Q: What does ML-r²SCAN give for monoclinic NaIrF5 (No. 15)?
A: The estimated aV (lowest direct gap) is 0.13 eV.

Task: estimate the ML-r2SCAN+U result for MgSc3Ta3Zn2O15 (Pc).
Answer: estimated aV (lowest direct gap) 0.24 eV

Task: estimate the ML-r2SCAN+rVV10 result for AgAsP2O6 (Cmc21).
Answer: estimated aV (lowest direct gap) 1.04 eV

Q: What does ML-r2SCAN+U give for monoclinic Cs3Fe4HgF12 (No. 8)?
A: The estimated aV (lowest direct gap) is -0.69 eV.

Task: estimate the ML-r²SCAN result for orthorhombic BaBe3Ge4O12 (No. 64).
Answer: estimated aV (lowest direct gap) -7.41 eV

Task: estimate the ML-r²SCAN result for triclinic BaZn2(BO3)2 (No. 2).
Answer: estimated aV (lowest direct gap) -3.32 eV

Q: What does ML-r²SCAN give for hexagonal La3AuGeS7 (No. 173)?
A: The estimated aV (lowest direct gap) is 0.75 eV.

Q: What does ML-r²SCAN give for hexagonal YF3 (No. 185)?
A: The estimated aV (lowest direct gap) is -5.13 eV.

Q: What does ML-r2SCAN+rVV10 give for monoclinic LuYO2(O2) (No. 11)?
A: The estimated aV (lowest direct gap) is -1.10 eV.

Task: estimate the ML-r²SCAN result for monoclinic Y6Sc4Si6Tc4O35 (No. 5).
Answer: estimated aV (lowest direct gap) 0.06 eV

Task: estimate the ML-r²SCAN result for tetragonal KSi (No. 142).
Answer: estimated aV (lowest direct gap) -1.49 eV

Q: What does ML-r²SCAN give for tetragonal BaAgF4 (No. 140)?
A: The estimated aV (lowest direct gap) is -0.22 eV.